Estimates for ideal, clean interfaces

Crystal & Theory & Remark & Work of separation W_sep [J/m²] \\
\hline
fluorite-type HgF2(110)/orthorhombic BaSiN2(010) junction & estimated r2SCAN+rVV10 & - & 1.28 \\
tetragonal NbAs(001)/β′-TaRu(111) junction & estimated r2SCAN+rVV10 & - & 4.58 \\
pyrochlore Bi2Ru2O7(110)/tetragonal ZrS(001) junction & estimated r2SCAN+rVV10 & - & 2.19 \\
cubic ScAl3(100)/orthorhombic CaNb2O4(100) junction & estimated r2SCAN+rVV10 & this method failed a lab check: work of separation & 1.48 \\
Fm-3m InTe(110) on Fm-3m AcH2(110) & estimated r2SCAN+rVV10 & - & 1.73 \\
Sn(100) on top of Ru-terminated RuSi(111) & estimated r2SCAN+rVV10 & this method has passed no lab check, and failed one on pairs that react & 2.59 \\
rhombohedral Ni3Se2(01-12)/monoclinic Ni3Sn4(001) junction & estimated r2SCAN+rVV10 & - & 1.32 \\
monoclinic Co2Al9(101)/rhombohedral RbDyO2(0001) junction & estimated r2SCAN+rVV10 & this method failed a lab check: work of separation & 0.39 \\
hexagonal Be(0001)/orthorhombic Zn2SnO4(011) [spinel (111)] junction & estimated r2SCAN+rVV10 & this method failed a lab check: work of separation & 3.06 \\
rock-salt GdSb(100)/rhombohedral LiCoO2(10-14) junction & estimated r2SCAN+rVV10 & this method failed a lab check: work of separation & 1.66 \\
bcc Li(100)/α-Al(111) junction & estimated r2SCAN+rVV10 & - & 1.29 \\
tetragonal Mo5Ge3(101)/orthorhombic AlGaN2(100) [wurtzite (11-20)] junction & estimated r2SCAN+rVV10 & this method failed a lab check: work of separation & 2.52 \\